Machine-learning estimates, not calculations

formula, symmetry, system, method, remark, result
"hafnon, HfSiO4", -, single Hf atom replacing O immediately neighbouring Ga occupying one Hf site, ML-estimated HSE06, shallow levels aren't counted, thermodynamic charge transition level (-1/-2) from the valence band 5.96 eV
rutile SnO2, -, Fe_i interstitial beside substitutional Y on the Sn sublattice, ML-HSE06, -, binding energy of the neutral pair 2.85 eV
4H-SiC, -, vacancy of C next to interstitial Si, ML-HSE06, -, binding energy (positive if they attract) (between neutral defects) 5.67 eV
wurtzite ZnO, -, single Te atom replacing O paired with an interstitial N atom at nearest-neighbour distance, surrogate HSE06, shallow levels aren't counted, transition level for +1/0 relative to the VBM 1.4 eV
monoclinic ZrO2, -, 1NN complex of As at a site normally held by O with Te at a site normally held by O, estimated HSE06, shallow levels aren't counted, thermodynamic charge transition level (+5/+3) from the valence band 1.86 eV
theta-Al2O3, -, nearest-neighbour configuration of a single Ta atom replacing Al and Ga at a site normally held by Al, estimated HSE06, -, complex binding energy with E_F at mid-gap 0 eV
monoclinic HfO2, -, extra F atom between lattice sites with substitutional Re on the Hf site as its nearest neighbour, ML-HSE06, -, Fermi-level-dependent binding energy at the host's own trapped hole's level -0.75 eV
litharge-type SnO, -, Co_i defect next to the Fe-on-Sn substitution, surrogate HSE06, -, binding energy (positive if they attract) (Fermi level at mid-gap) 0.24 eV
zinc-blende SiGe, "F-43m, No. 216", "complex formed by Ge-site vanadium and a native Ge interstitial, an ordered alloy", ML-predicted DFT-HSE06, -, complex binding energy (positive if bound) for vanadium_Ge⁺ + Geᵢ⁰ -> (vanadium_Ge-Geᵢ)⁺ 1.46 eV
bixbyite Sc2O3, -, Br_O-Si_Sc pair, ML-estimated HSE06, -, stabilization energy of the pair in Br_O(-1) + Si_Sc(-1) → Br_O–Si_Sc(-2) 1.07 eV
cubic diamond (C), -, nearest-neighbor pair of interstitial Fe and a S_C substitution, ML-HSE06, shallow levels aren't counted, 0/-1 thermodynamic level (from VBM) 4.6 eV
AlN, -, "S on N moving with a neighbouring V_N carrying total charge +4, wurtzite", estimated r2SCAN, -, rate-limiting migration barrier 2.91 eV
rock-salt MgO, -, +3 state of the interstitial Sb atom, estimated HSE06, -, energy barrier for diffusion (excluding formation) 2.15 eV
NiSi, Pnma, "Be hopping via vacancies, orthorhombic, on Si's site, paired with a vacancy of Si", ML-estimated r2SCAN, -, kinetic barrier to long-range diffusion 1.21 eV
cuprite Cu2O, -, As_int^+1, ML-predicted r2SCAN, -, migration barrier 0.72 eV
wurtzite GaN, P63mc, Li on Ga's site next to a vacancy of Ga, ML-HSE06, shallow levels aren't counted, E(+1/0) − E_VBM 0.72 eV
GaAs, F-43m, "chlorine migration by the vacancy mechanism, zinc-blende, on As's site, paired with a vacancy of As, charge -1", ML-r2SCAN, -, migration barrier 2.76 eV
fluorite CeO2, -, oxygen atom occupying a cerium site beside substitutional indium on the cerium sublattice, ML-estimated HSE06, shallow levels aren't counted, transition level above valence band (-3/-5) 3.25 eV
Y2O3, Ia-3, "Te hopping via vacancies, bixbyite, on O's site, paired with a vacancy of O, charge +2", ML-estimated r2SCAN, -, activation energy for migration 2.44 eV
Si-I, -, first-neighbour pair formed by the P-on-Si substitution and a single La atom replacing Si, surrogate HSE06, -, binding energy evaluated at mid-gap 1.05 eV
hexagonal La2O3, -, As_La substitutional defect as a nearest neighbour of a single C atom replacing La, ML-HSE06, shallow levels aren't counted, E(-7/-8) − E_VBM 5.25 eV
TiO2, -, "-3 state of Ti-site Mn with an adjacent Ti vacancy, anatase", ML-estimated HSE06, -, rate-limiting migration barrier 2.49 eV
tetragonal SrTiO3, -, Na at a site normally held by Sr paired with Li substituting for Sr at nearest-neighbour distance, ML-HSE06, -, binding energy of the 0 complex 0.12 eV
Y3Al5O12, Ia-3d, "molybdenum migration by the interstitial mechanism, garnet, charge +3", estimated r2SCAN, -, rate-limiting migration barrier 1.37 eV
In2O3, -, "+1 state of B_int, bixbyite", ML-HSE06, -, rate-limiting migration barrier 1.56 eV
BN, F-43m, Ti occupying one B site paired with an empty B lattice site at nearest-neighbour distance, ML-estimated HSE06, -, defect-pair binding energy for Ti_B(+1) + v_B(-2) → Ti_B–v_B(-1) 3.06 eV
bromellite (BeO), -, interstitial Na beside a Hf_Be substitution, ML-estimated HSE06, -, binding energy for Hf_Be(+2) + Na_i(+1) → Hf_Be–Na_i(+3) -1.32 eV
β-Si3N4, -, Li on Si's site next to Y on Si's site, ML-HSE06, shallow levels aren't counted, transition level below conduction band (-1/-2) 3.91 eV
monoclinic Ga2O3, -, Sn atom occupying a Ga site next to Ta substituting for Ga, surrogate HSE06, shallow levels aren't counted, charge transition level (+3/+2) below the conduction band minimum 1.19 eV
rock-salt TiN, -, Ba_Ti + V_Ti complex, surrogate r2SCAN, -, migration barrier 4.02 eV
orthorhombic Si2N2O, -, 1NN complex of the O monovacancy with a single O atom replacing N, surrogate HSE06, shallow levels aren't counted, "+1/0 level, VBM-referenced 4.1 eV"
ZnTe, F-43m, substitutional S on the Te sublattice next to Sc replacing a Zn atom, ML-predicted HSE06, shallow levels aren't counted, ε(+1/-1) − E_V 1.92 eV